ML estimates.

an ML model of a dielectric-dependent hybrid with spin–orbit coupling gives Sr0.5Ca0.5Zr0.75Ti0.25O3/KTaO3 on BaTiO3(001) (remark: this method failed a lab check) a hole barrier from the first layer into the second of -0.2 eV.
an ML model of a dielectric-dependent hybrid with spin–orbit coupling predicts that AgNbO3/BiIn0.25Lu0.75O3 on BiAl0.25Sc0.75O3(001) (remark: this method failed a lab check) has a hole barrier from the first layer into the second of -0.2 eV.
an ML model of a dielectric-dependent hybrid with spin–orbit coupling predicts that Sr0.5Pb0.5Sn0.5Ti0.5O3/LaScO3 on SrTiO3(001) (remark: this method failed a lab check) has a hole barrier from the first layer into the second of 0.7 eV.
an ML model of a dielectric-dependent hybrid with spin–orbit coupling gives the junction between AgNbO₃ and Ca₀.₅Pb₀.₅SnO₃, coherently strained to (001)-oriented CaZr₀.₅Ge₀.₅O₃ (remark: this method failed a lab check) a hole barrier from the first layer into the second of 0.0 eV.
an ML model of a dielectric-dependent hybrid with spin–orbit coupling gives PbZrO3/Sr0.5Pb0.5HfO3 on PbHf0.25Ti0.75O3(001) (remark: this method failed a lab check) a hole barrier from the first layer into the second of 0.0 eV.
an ML model of a dielectric-dependent hybrid with spin–orbit coupling gives SrHf0.25Ge0.75O3/CaZrO3 on SrHf0.25Ge0.75O3(001) (remark: this method failed a lab check) a hole barrier from the first layer into the second of 0.3 eV.
an ML model of a dielectric-dependent hybrid with spin–orbit coupling predicts that the junction between K₀.₅Ag₀.₅NbO₃ and YSc₀.₅Lu₀.₅O₃, coherently strained to (001)-oriented BiAlO₃ (remark: this method failed a lab check) has a hole barrier from the first layer into the second of 0.2 eV.
an ML model of a dielectric-dependent hybrid with spin–orbit coupling gives the junction between β-Al₀.₂₅In₀.₅Ga₁.₂₅O₃ and β-Al₁.₂₅In₀.₅Ga₀.₂₅O₃, coherently strained to (−201)-oriented β-Al₀.₇₅Ga₁.₂₅O₃ (remark: this method failed a lab check) a hole barrier from the first layer into the second of 0.3 eV.
an ML model of a dielectric-dependent hybrid with spin–orbit coupling gives the junction between La₀.₅Y₀.₅ScO₃ and KNb₀.₇₅Sb₀.₂₅O₃, coherently strained to (001)-oriented PbZr₀.₂₅Sn₀.₇₅O₃ (remark: this method failed a lab check) a hole barrier from the first layer into the second of -0.1 eV.
an ML model of a dielectric-dependent hybrid with spin–orbit coupling gives the junction between β-(Al₀.₃₇₅Ga₀.₆₂₅)₂O₃ and β-AlGaO₃, coherently strained to (010)-oriented β-Al₀.₂₅In₀.₂₅Ga₁.₅O₃ (remark: this method failed a lab check) a hole barrier from the first layer into the second of 0.0 eV.
an ML model of a dielectric-dependent hybrid with spin–orbit coupling predicts that the junction between BaHf₀.₂₅Ti₀.₇₅O₃ and NaNbO₃, coherently strained to (001)-oriented NdScO₃ (remark: this method failed a lab check) has a hole barrier from the first layer into the second of -0.1 eV.
an ML model of a dielectric-dependent hybrid with spin–orbit coupling gives β-Al1.25Ga0.75O3/β-Al0.5In0.5GaO3 on β-Al0.25Ga1.75O3(010) (remark: this method failed a lab check) a hole barrier from the first layer into the second of -0.3 eV.